Machine-learning estimates, not calculations

La (111)/scheelite-structured HfGeO₄ (001) stack
functional: ML-estimated r²SCAN+rVV10
remark: this method failed a lab check: a work of adhesion's change between two substrates
work of separation: 2.97 J/m²

MgPd (110) [Pm3̄m]/Nb₃Au (110) [Pm3̄n] stack
functional: ML-estimated r²SCAN+rVV10
work of separation: 3.22 J/m²

Pa-3 PdAs2(100) on P63mc InN(11-20)
functional: ML-estimated r²SCAN+rVV10
remark: this method failed a lab check: work of separation
work of separation: 2.34 J/m²

ScPd₃ (100) [Pm3̄m]/Gd₃BiO₃ (100) [C2/m] stack
functional: ML-estimated r²SCAN+rVV10
remark: this method failed a lab check: work of separation
work of separation: 2.23 J/m²

Rb₂PtCl₆ (110) [Fm3̄m]/Ag₂GeS₃ (100) [Cmc2₁] stack
functional: ML-estimated r²SCAN+rVV10
work of separation: 0.2 J/m²

CuAu₃ (110) [Pm3̄m]/Ca₃SiO (100) [Pnma] stack
functional: ML-estimated r²SCAN+rVV10
remark: this method failed a lab check: work of separation
work of separation: 2.47 J/m²

Lu (0001) [P6₃/mmc]/CuAl (001) [C2/m] stack
functional: ML-estimated r²SCAN+rVV10
work of separation: 3.35 J/m²

Ba₃SnO (111) [Pm3̄m]/ZrTe (101̄0) [P6̄m2] stack
functional: ML-estimated r²SCAN+rVV10
work of separation: 1.16 J/m²

Y₅Ge₃ (101̄0) [P6₃/mcm]/ErNiSb (110) [F4̄3m] stack
functional: ML-estimated r²SCAN+rVV10
remark: this method failed a lab check: work of separation
work of separation: 2.29 J/m²

HoRh (111) [Pm3̄m]/LiI (110) [Fm3̄m] stack
functional: ML-estimated r²SCAN+rVV10
remark: this method failed a lab check: work of separation
work of separation: 0.88 J/m²

ZrC (100) [Fm3̄m]/ThRh₃ (100) [Pm3̄m] stack
functional: ML-estimated r²SCAN+rVV10
work of separation: 3.68 J/m²

TiRu (111) [Pm3̄m]/Cu₂CdSiS₄ (010) [Pmn2₁] stack
functional: ML-estimated r²SCAN+rVV10
remark: this method failed a lab check: work of separation
work of separation: 2.32 J/m²

Ta₂Si (211) [I4/mcm]/TiAl (001) [P4/mmm] stack
functional: ML-estimated r²SCAN+rVV10
work of separation: 4.75 J/m²

LaPb₃ (111) [Pm3̄m]/YSF (0001) [P6₃/mmc] stack
functional: ML-estimated r²SCAN+rVV10
remark: this method failed a lab check: work of separation
work of separation: 0.64 J/m²

Pm-3m SrHg(110) on Pm-3m SrTiO3(110)
functional: ML-estimated r²SCAN+rVV10
remark: this method failed a lab check: work of separation
work of separation: 1.63 J/m²

Ti₃AlC (100) [Pm3̄m]/LuPd (100) [Pm3̄m] stack
functional: ML-estimated r²SCAN+rVV10
work of separation: 3.12 J/m²

P6/mmm NbAu2(11-20) on P6/mmm ZrB2(10-11)
functional: ML-estimated r²SCAN+rVV10
work of separation: 3.39 J/m²

Th (111) [Fm3̄m]/Nb₂C (201) [Pnma] stack
functional: ML-estimated r²SCAN+rVV10
work of separation: 3.51 J/m²

CaAg (010) [Cmcm]/NaAlF₄ (010) [Cmcm] stack
functional: ML-estimated r²SCAN+rVV10
remark: this method failed a lab check: work of separation
work of separation: 0.37 J/m²

WSi₂ (001) [I4/mmm]/LaRh (010) [Cmcm] stack
functional: ML-estimated r²SCAN+rVV10
work of separation: 2.7 J/m²

NiCl₂ (0001) [R3̄m]/CaSO₄ (001) [Cmcm] stack
functional: ML-estimated r²SCAN+rVV10
work of separation: 0.24 J/m²

Be (0001) [P6₃/mmc]/SrSnO₃ (010) [Pnma] stack
functional: ML-estimated r²SCAN+rVV10
remark: this method failed a lab check: work of separation
work of separation: 2.49 J/m²

FePt (001) [P4/mmm]/NbN (100) [Fm3̄m] stack
functional: ML-estimated r²SCAN+rVV10
work of separation: 2.93 J/m²

P-3m1 Ta2C(0001) on Pm-3m TmIn3(110)
functional: ML-estimated r²SCAN+rVV10
work of separation: 3.11 J/m²

In (110) [I4/mmm]/Sc₂C (011̄1) [P3̄m1] stack
functional: ML-estimated r²SCAN+rVV10
work of separation: 1.88 J/m²

TiAl (101)/B-type pentoxide-structured Ta₂O₅ (110) stack
functional: ML-estimated r²SCAN+rVV10
remark: this method failed a lab check: a work of adhesion's change between two substrates
work of separation: 1.65 J/m²

HoHg (100) [Pm3̄m]/MgGeO₃ (110) [C2/c] stack
functional: ML-estimated r²SCAN+rVV10
remark: this method failed a lab check: work of separation
work of separation: 2.37 J/m²

HfSiO₄ (100) [I4₁/amd]/TbPO₄ (100) [I4₁/amd] stack
functional: ML-estimated r²SCAN+rVV10
work of separation: 2.02 J/m²

HfB₂ (112̄0) [P6/mmm]/Sr₃BiN (100) [Pm3̄m] stack
functional: ML-estimated r²SCAN+rVV10
remark: this method failed a lab check: work of separation
work of separation: 2.17 J/m²

HfH₂ (101) [I4/mmm]/ZrOS (100) [P2₁3] stack
functional: ML-estimated r²SCAN+rVV10
remark: this method failed a lab check: work of separation
work of separation: 1.92 J/m²

Pm-3m LaSn3(100) on P213 RhSi(110)
functional: ML-estimated r²SCAN+rVV10
work of separation: 2.09 J/m²

Rh (110) [Fm3̄m]/YSi (001) [Cmcm] stack
functional: ML-estimated r²SCAN+rVV10
work of separation: 4.25 J/m²